ML-r2SCAN+rVV10 predicts that ZrAs2Se6 [R3] (evaluated at temperature T = 300 K) has a monoisotopic lattice thermal conductivity of 1.78 W/(m·K).

ML-r²SCAN predicts that Ag2MgSnS4 (silver magnesium tin sulfide) [I-4] (evaluated at temperature T = 300 K) has a monoisotopic lattice thermal conductivity of 0.70 W/(m·K).

ML-r²SCAN gives MgCuO2 (magnesium copper oxide) [R-3m] (evaluated at temperature T = 300 K) a monoisotopic lattice thermal conductivity of 22.5 W/(m·K).

ML-r²SCAN gives Li2MgGeS4 [Pmn21] (evaluated at temperature T = 300 K) a monoisotopic lattice thermal conductivity of 8.4 W/(m·K).

ML-r²SCAN predicts that BaMnIrO6 (barium manganese iridium oxide) [P-31c] has an average lattice thermal conductivity κL at 300 K without isotope scattering (Boltzmann transport equation, r2SCAN) of 5.6 W/(m·K).

ML-r²SCAN gives RbVO3 [Pbcm] (at 300 K) a monoisotopic lattice thermal conductivity of 1.11 W/(m·K).

ML-r²SCAN predicts that SrPtIrO6 (strontium platinum iridium oxide) [Cm] (evaluated at temperature T = 300 K) has a monoisotopic lattice thermal conductivity of 7.7 W/(m·K).

ML-r²SCAN gives Ca3Nb2O8 [C2/c] (at 300 K) a monoisotopic lattice thermal conductivity of 2.85 W/(m·K).

ML-r²SCAN gives KSc3Zr2N6 (potassium scandium zirconium nitride) [P-3m1] (evaluated at temperature T = 300 K) a monoisotopic lattice thermal conductivity of 11.8 W/(m·K).

ML-r2SCAN+rVV10 predicts that Na11Ce6Pu2SbS20 [Pmma] (at 300 K) has a monoisotopic lattice thermal conductivity of 1.74 W/(m·K).

ML-r²SCAN gives Na3PaGe2S6 [C2/m] (at 300 K) a monoisotopic lattice thermal conductivity of 1.34 W/(m·K).

ML-r²SCAN gives AgCdGaS3 (silver cadmium gallium sulfide) [I-42d] (temperature: 300) an average lattice thermal conductivity κL at 300 K without isotope scattering (Boltzmann transport equation, r2SCAN) of 1.25 W/(m·K).

ML-r²SCAN gives SrSi6N8 [Imm2] (evaluated at temperature T = 300 K) a monoisotopic lattice thermal conductivity of 14.8 W/(m·K).

ML-r²SCAN gives Rb3Ta2AsS11 [Cc] (evaluated at temperature T = 300 K) a monoisotopic lattice thermal conductivity of 0.44 W/(m·K).

ML-r²SCAN gives FeAlAsSe [R3m] (evaluated at temperature T = 300 K) a monoisotopic lattice thermal conductivity of 18.7 W/(m·K).

ML-r²SCAN gives LuZn3GaO6 (lutetium zinc gallium oxide) [R3m] an average lattice thermal conductivity κL at 300 K without isotope scattering (Boltzmann transport equation, r2SCAN) of 19.8 W/(m·K).

ML-r2SCAN+rVV10 predicts that Zn(NH2)Cl [Pmma] (evaluated at temperature T = 300 K) has a monoisotopic lattice thermal conductivity of 2.38 W/(m·K).

ML-r2SCAN+rVV10 predicts that InAsS3 [Pnma] (evaluated at temperature T = 300 K) has a monoisotopic lattice thermal conductivity of 1.98 W/(m·K).

ML-r²SCAN predicts that CuS2O7 [P-1] (evaluated at temperature T = 300 K) has a monoisotopic lattice thermal conductivity of 1.46 W/(m·K).

ML-r2SCAN+U predicts that AgSrInF6 (silver strontium indium fluoride) [P-31c] (evaluated at temperature T = 300 K) has a monoisotopic lattice thermal conductivity of 0.97 W/(m·K).

ML-r²SCAN gives Sr2YMnS5 (strontium yttrium manganese sulfide) [Cmc21] (evaluated at temperature T = 300 K) a monoisotopic lattice thermal conductivity of 1.40 W/(m·K).

ML-r²SCAN predicts that LaZnAsO [R-3m] has an average lattice thermal conductivity κL at 300 K without isotope scattering (Boltzmann transport equation, r2SCAN) of 6.6 W/(m·K).

ML-r2SCAN+U predicts that CsNiPdF5 (cesium nickel palladium fluoride) [Imma] (evaluated at temperature T = 300 K) has a monoisotopic lattice thermal conductivity of 1.12 W/(m·K).

ML-r²SCAN predicts that ZnSi2B12 [Pnma] (temperature: 300) has an average lattice thermal conductivity κL at 300 K without isotope scattering (Boltzmann transport equation, r2SCAN) of 15.4 W/(m·K).

ML-r2SCAN+rVV10 gives InSbSe2S [P4/nmm] (evaluated at temperature T = 300 K) a monoisotopic lattice thermal conductivity of 1.91 W/(m·K).

ML-r²SCAN gives Si4Te9Se6 [P31] an average lattice thermal conductivity κL at 300 K without isotope scattering (Boltzmann transport equation, r2SCAN) of 0.51 W/(m·K).

ML-r²SCAN predicts that KHS2O7 [P21/c] has an average lattice thermal conductivity κL at 300 K without isotope scattering (Boltzmann transport equation, r2SCAN) of 0.77 W/(m·K).

ML-r2SCAN+rVV10 gives La5GaTi4O17 [Pnnm] (at 300 K) a monoisotopic lattice thermal conductivity of 2.44 W/(m·K).

ML-r2SCAN+rVV10 predicts that ZnAlInS4 (zinc aluminum indium sulfide) [I-4] has an average lattice thermal conductivity κL at 300 K without isotope scattering (Boltzmann transport equation, r2SCAN) of 9.9 W/(m·K).

ML-r²SCAN gives C2H6P2S6 [P21/c] an average lattice thermal conductivity κL at 300 K without isotope scattering (Boltzmann transport equation, r2SCAN) of 1.58 W/(m·K).

ML-r²SCAN gives Na2B2S5 [Pnma] (at 300 K) a monoisotopic lattice thermal conductivity of 0.62 W/(m·K).

ML-r2SCAN+U predicts that MnFeGaO4 (manganese iron gallium oxide) [Imma] (evaluated at temperature T = 300 K) has a monoisotopic lattice thermal conductivity of 15.0 W/(m·K).